Q: What does ML-DFT-HSE06 give for Ca3SnSe2S2 in Pm-3m?
A: The estimated minimum direct band gap is 0.9 eV.